hexagonal AcZn₃ in P6₃/mmc, (101̄0) slab by ML-r2SCAN → vacuum work function 2.89 eV
monoclinic Ba₂Sr₈Zn in C2/m by ML-r2SCAN → modulus of elasticity in shear 6.1 GPa
hexagonal SrPdBi in P6̄m2, (112̄2) slab by ML-r2SCAN → specific surface energy 0.66 J/m2
orthorhombic C₄Cl₄N₆S₄Zn in P2₁2₁2₁ by ML-r2SCAN+rVV10 → hole mass 12.5 m_0
monoclinic Li₄Mn₃V(PO₄)₄ in Pm by ML-r2SCAN+U → predicted E_gap 2.50 eV
Si(001) with a LaOs₂ overlayer by ML-r2SCAN with HSE06 band edges (remark: this method failed a lab check) → n-SBH 0.27 eV
orthorhombic tin monosulfide in Pnma, Vac_S migration, ion charge: -2, path: the easiest by ML-r2SCAN+rVV10 on a learned potential's paths → activation energy for migration 0.64 eV
Fe4BeS7 in P-6m2 by ML-r2SCAN → modulus of elasticity in shear 34.0 GPa
orthorhombic perovskite-structured LaGaO₃(010)–Cd(0001) interface by ML-r2SCAN+rVV10 with HSE06 band edges → n-SBH 2.43 eV
rhombohedral CuBiFeGeO₆ in R3 by ML-r2SCAN+U (remark: without LO-TO splitting) → highest phonon wavenumber at q = 0 (without LO–TO splitting) 699 cm-1
tetragonal ZnBe₃Te₄ in P4̄m2, Li interstitial by an ML model of the study of a defect (r2SCAN, against HSE06's band edges) (remark: further charges may be stable) → defect formation enthalpy at mid-gap EF under the growth conditions most favourable to the defect 1.34 eV
KBaNbSe4 in P21/m, (100) surface by ML-r2SCAN+rVV10 → specific surface energy 0.27 J/m2
rhombohedral Ru₃Sn₂ in R3̄m, Ru_Sn–Sn_Ru double antisite, charge: 0 by ML-r2SCAN → formation energy of a close antisite pair 1.59 eV
I-42d CuAlS2(101) on F-43m CdTe(110) by ML-r2SCAN+rVV10 with HSE06 band edges → VBO (CuAlS₂ − CdTe) -0.36 eV
Ti-terminated 211 MAX-structured Ti₂AlN(0001)–Ni(001) interface by ML-r2SCAN+rVV10 (remark: this method failed a lab check) → work of separation W_sep 5.79 J/m2
Nb2SiC in P63/mmc, (10-12) surface by ML-r2SCAN → specific surface energy 2.35 J/m2
orthorhombic BrH in Cmcm by ML-r2SCAN+rVV10 (remark: without LO-TO splitting) → highest phonon wavenumber at q = 0 (without LO–TO splitting) 2143 cm-1
orthorhombic Hf₃Pt₃PdSn₂ in Imm2 by ML-r2SCAN → formation energy per atom -1.03 eV atom⁻¹
BaNdAl3O7 in Cmm2, neutral Al vacancy, Al-rich by ML-r2SCAN → formation enthalpy 12.10 eV
InₓGa₁₋ₓAs (x = 0.875)/InₓAl₁₋ₓAs (x = 0.375) heterojunction on a (001) In₀.₅Al₀.₅As substrate by ML-HSE06+SOC (remark: this method failed a lab check) → VBO (In₀.₈₇₅Ga₀.₁₂₅As − In₀.₃₇₅Al₀.₆₂₅As) 0.41 eV
triclinic C₁₂H₁₈Cl₄N₄Zn in P1̄ by ML-r2SCAN+rVV10 → me* 8.0 m_0
AlGaAs₂(001) with a ScSi overlayer by ML-r2SCAN → interface energy -0.17 J/m2
SrₓCa₁₋ₓSnO₃ (x = 0.5)/KTaO₃ heterojunction on a (001) NaNbO₃ substrate by an ML model of a dielectric-dependent hybrid+SOC (remark: this method failed a lab check) → CBO (KTaO₃ − Sr₀.₅Ca₀.₅SnO₃) -0.81 eV
monoclinic MgSiAsP in Cc, substitutional Se impurity at the P site by ML-r2SCAN with HSE06 band edges (remark: further charges may be stable) → trap level Et − Ev (+/0) 1.70 eV